Values estimated by a neural network for possibly hypothetical materials (not calculations)

ML-r²SCAN run on crystalline Nb3WC4/a-HfO2, interfacial oxygen 7 nm⁻² (remark: a learned potential made the glass) finished: unrelaxed W_sep = 2.53 J/m2
ML-r²SCAN run on crystalline AlTiN2/a-HfO2 (remark: a learned potential made the glass) finished: unrelaxed W_sep = 2.23 J/m2
ML-r²SCAN run on crystalline Mo3TaC4/a-Al2O3, interfacial oxygen 2 nm⁻² (remark: a learned potential made the glass) finished: unrelaxed W_sep = 2.34 J/m2
ML-r²SCAN run on crystalline Sc3NbN4/a-HfO2 (remark: a learned potential made the glass) finished: unrelaxed W_sep = 1.96 J/m2
ML-r²SCAN run on AlTi/a-HfO2, interfacial oxygen 7 nm⁻² (remark: a learned potential made the glass) finished: unrelaxed W_sep = 3.20 J/m2
ML-r²SCAN run on largely disordered HfPt/a-SiO2 (remark: a learned potential made the glass) finished: unrelaxed W_sep = 2.89 J/m2
ML-r²SCAN run on crystalline Ta3Ru on amorphous ZrO2 (remark: a learned potential made the glass) finished: unrelaxed W_sep = 3.65 J/m2
ML-r²SCAN run on W3Tl/a-ZrO2 (remark: a learned potential made the glass) finished: unrelaxed W_sep = 0.87 J/m2
ML-r²SCAN run on crystalline Pd/a-HfSiO4, interfacial oxygen 4.5 nm⁻² (remark: a learned potential made the glass) finished: unrelaxed W_sep = 1.09 J/m2
ML-r²SCAN run on crystalline Ta3AlN4/a-ZrO2 (remark: a learned potential made the glass) finished: unrelaxed W_sep = 2.29 J/m2
ML-r²SCAN run on PtSc/a-HfO2 (remark: a learned potential made the glass) finished: unrelaxed W_sep = 3.13 J/m2
ML-r²SCAN run on Sr3Au on amorphous ZrO2 (remark: a learned potential made the glass) finished: unrelaxed W_sep = 2.65 J/m2
ML-r²SCAN run on Os3Fe/a-ZrO2 (remark: a learned potential made the glass) finished: unrelaxed W_sep = 2.36 J/m2
ML-r²SCAN run on crystalline Mo3TaC4/a-HfSiO4, interfacial oxygen 7 nm⁻² (remark: a learned potential made the glass) finished: unrelaxed W_sep = 1.41 J/m2
ML-r²SCAN run on FeIr on amorphous HfO2 with 2 O/nm² between them (remark: a learned potential made the glass) finished: unrelaxed W_sep = 2.29 J/m2